# Values estimated by a neural network

Calculations on the sulfur self-interstitial in CuS2Sm (P21/c) with ML-HSE06 hybrid DFT (remark: further charges may be stable; 4f levels left out) yield a transition level above valence band (+1/0) of 0.17 eV.

With ML-r2SCAN with HSE06 band edges, we obtain for a nitrogen dopant on an oxygen site in silicon dioxide (C2/c) (remark: further charges may be stable) a transition level above valence band (+1/0) of 1.32 eV.

With ML-DD-RSH-CAM, we obtain for a fluorine dopant on a sulfur site in hafnium trisulphide (Cmcm) (remark: further charges may be stable) a transition level above valence band (+1/0) of 1.87 eV.

With ML-HSE06 hybrid DFT, we obtain for a sulfur dopant on an oxygen site in Ag2O9Ti4 (C2/m) (remark: further charges may be stable) a transition level above valence band (+1/0) of 0.63 eV.

Calculations on Mn on Al's site in GaAlF6 (R-3) with ML-DD-RSH-CAM (remark: further charges may be stable) yield a transition level above valence band (+1/0) of 4.73 eV.

Calculations on Yb on Mg's site in MgSiO3 (R-3) with ML-r2SCAN with HSE06 band edges (remark: further charges may be stable) yield a transition level above valence band (+1/0) of 4.69 eV.

Calculations on O vacancy in SrMg(CO3)2 (Pmc21) with ML-HSE06 hybrid DFT (remark: further charges may be stable) yield a transition level above valence band (+1/0) of 2.69 eV.

Calculations on interstitial Li in Si (P-1) with ML-r2SCAN+rVV10 with HSE06 band edges (remark: further charges may be stable) yield a transition level above valence band (+1/0) of 1.09 eV.